Estimated by a model fitted to DFT

Formula; Functional; Remark; Work of separation [J/m²]
PtSe2 (0001)/Sr2ZnN2 (001) interface; estimated r²SCAN+rVV10; this method failed a lab check: work of separation; 0.7
V2C (010)/NiSi (001) interface; estimated r²SCAN+rVV10; -; 4.3
BaMoO3 (111)/YPt3 (100) interface; estimated r²SCAN+rVV10; -; 3.9
Pnma Pt2Ge3(100) on P-3m1 CaI2(0001); estimated r²SCAN+rVV10; this method failed a lab check: work of separation; 0.3
Co2B (211)/TlF (100) interface; estimated r²SCAN+rVV10; this method failed a lab check: work of separation; 0.9
ScPt3 (111)/Sn (100) interface; estimated r²SCAN+rVV10; -; 2.5
interface between Ag (001) and orthorhombic perovskite-structured LaScO3 (100); estimated r²SCAN+rVV10; this method failed a lab check: a work of adhesion's change between two substrates; 0.9
Rh (111)/SiO2 (110) [I-42d] interface; estimated r²SCAN+rVV10; this method failed a lab check: work of separation; 1.6
interface between CoAl (110) and X2 oxyorthosilicate-structured Y2SiO5 (001); estimated r²SCAN+rVV10; this method failed a lab check: a work of adhesion's change between two substrates; 1.1
PdCoO2 (01-15)/YB4 (100) interface; estimated r²SCAN+rVV10; -; 3
Nb21S8 (100)/BaMg2Bi2 (0001) interface; estimated r²SCAN+rVV10; this method failed a lab check: work of separation; 1.6
Fm-3m DyH2(111) on P-62m Pd2Si(10-10); estimated r²SCAN+rVV10; -; 2.8
Ru (10-11)/HfSi (110) interface; estimated r²SCAN+rVV10; -; 4.6
TiRe (100)/PdSi (101) interface; estimated r²SCAN+rVV10; -; 4.6
P-6m2 NbN(10-10) on P-6m2 WN(10-10); estimated r²SCAN+rVV10; -; 2.9
Na (110)/Mo2C (101) interface; estimated r²SCAN+rVV10; -; 1.4
HfB12 (110)/LiTl (100) interface; estimated r²SCAN+rVV10; -; 2.6
PrMg (100)/NiAl (110) interface; estimated r²SCAN+rVV10; -; 2.4
K3P (10-10)/BaF2 (111) interface; estimated r²SCAN+rVV10; -; 0.2
P63mc Ru7B3(11-20) on Pm-3m TmIn3(110); estimated r²SCAN+rVV10; -; 3.6
AuSn4 (110)/NbRu (110) interface; estimated r²SCAN+rVV10; -; 2.7
interface between V (110) and TiSi2 (001) (C49 type); estimated r²SCAN+rVV10; this method has passed no lab check, and failed one on pairs that react; 4.2
monoclinic MoO2 (10-1)/SnO2 (100) interface; estimated r²SCAN+rVV10; this method failed a lab check: work of separation; 2.7
Er (0001)/BaAgSb (10-10) interface; estimated r²SCAN+rVV10; this method failed a lab check: work of separation; 1.2